These calculated values have been blurred a little, so none is exact.

As for LiTa3O8(110) (C2/c) with a NbFeSb(110) (F-43m) overlayer, the valence offset (film less substrate) with approximate r2SCAN+rVV10 with HSE06 band edges comes out at 3.59 eV.
At the approximate HSE06 with spin–orbit coupling level, the hole barrier from the first layer into the second for Zn0.25Cd0.75S/ZnS0.75Se0.25 grown on GaAs(001) is -0.51 eV.
The short answer is that the approximate r2SCAN transition level above valence band (+1/-1) for F on O's site next to a vacancy of O in alpha-quartz GeO2 (P3121) is about 2.8 eV.
Approximate r2SCAN segregation energy (from the interior of In0.5Al0.5P) for O replacing P at the interface between In0.5Al0.5P and the In0.5Ga0.5P(001) substrate (1.55 × 10¹⁴ atoms per square centimeter): about 0.0 eV.
Result for silicon contacted by amorphous Ti0.50Si0.50 (sample 14) with P in place of Si at site 4 of plane 5 (4 neighboring Si atoms), approximate r2SCAN (VASP, unrelaxed, k points: 4) level, shift of the electron barrier: -0.53 eV.
The approximate r2SCAN prediction for the segregation energy at the deepest site of S-doped hcp-Co at 700 K is about -0.42 eV.
Approximate HSE06 | a Pt_Si-O_i pair in diamond cubic Si (Fd-3m, no. 227) | binding energy (positive if they attract) (between neutral defects) | 0.8 eV
For I4mm BaSrTi2O6(100) [perovskite (110)] on P-4m2 AlInP2(112) [zincblende (110)], the conduction offset (film less substrate) at the approximate r2SCAN+rVV10 with HSE06 band edges level of theory is -1.88 eV.
